Estimated by a model fitted to DFT

Calculations on P-6m2 WC (11-20)/Fd-3m Ge (110) with ML-estimated r2SCAN+rVV10 (remark: this method failed a lab check: work of separation) yield a work of separation of 3.09 J/m².